These calculated values have been blurred a little, so none is exact

Q: What does approximate HSE06 give for Ba at a site normally held by Hf next to Ba at a site normally held by Hf in monoclinic HfO2 (remark: a lower state of Ba_Hf–Ba_Hf(+1) may be missing)?
A: The transition level above valence band (+1/0) is 0.7 eV.

Q: What does approximate HSE06 give for the first-neighbour pair formed by a single O interstitial and the Zr-on-Ga substitution in β-Ga2O3?
A: The (+2/+1) level measured from the valence band maximum is 1.5 eV.